According to ML-r²SCAN, NaHSeO₄ (space group P2₁/c, monoclinic) has a vibrational free energy (50 K) of 102.9 meV/atom.